Machine-learning estimates, not calculations

## zircon-type hafnium silicate, interstitial rhenium (Re_i) diffusion, +2 charge state
ML-predicted DFT-r2SCAN results
migration barrier: 1.48 eV

## hexagonal boron nitride, migration of the Se_N–v_N pair, +2 charge state
surrogate DFT-HSE06 results
migration barrier: 5.65 eV

## MgO in Fm-3m, S migration by the interstitial mechanism, rock-salt, charge -2
ML-estimated DFT-r2SCAN results
migration barrier: 1.89 eV

## theta-alumina, Hf_Al–In_Al complex
ML-DFT-HSE06 results
E_bind ((Hf_Al–In_Al)^{•} from Hf_Al^{•} + In_Al^{×}, > 0 is attractive): 0.03 eV

## gallium antimonide (GaSb), v_Sb–N_i complex
ML-DFT-HSE06 results
E_bind (neutral pair from neutral constituents, > 0 is attractive): 2.43 eV

## beta-silicon nitride, Sc_Si–Li_i complex
surrogate DFT-HSE06 results
E_bind (Fermi energy at the valence band edge, > 0 is attractive): 0.45 eV

## wurtzite ZnO in P63mc, Be on Zn's site next to Mg on Zn's site
ML-estimated DFT-HSE06 results
E_bind (Fermi energy at the valence band edge, > 0 is attractive): 0 eV

## SiC in P63mc, vanadium migration by the interstitial mechanism, 4H, charge +2
ML-DFT-r2SCAN results
migration barrier: 3.14 eV

## m-zirconia, C_O–In_Zr complex
surrogate DFT-HSE06 results
remark: shallow levels aren't counted
(+1/0) charge transition level above the VBM: 3.21 eV

## silicon (Si), Sb_Si–Cu_i complex
ML-DFT-HSE06 results
E_bind ((Sb_Si–Cu_i)^{×} from Sb_Si^{•} + Cu_i^{×} + e⁻, > 0 is attractive): 0.25 eV

## indium phosphide (InP), Ga_In–I_P complex
ML-DFT-HSE06 results
remark: shallow levels aren't counted
(+2/0) charge transition level below the CBM: 0.21 eV

## ordered Hf0.5Zr0.5O2 in No. 7, Sc_Hf–Zn_Hf complex, atomically ordered alloy
ML-predicted DFT-HSE06 results
remark: shallow levels aren't counted
acceptor ionization energy (0/-1): 0.99 eV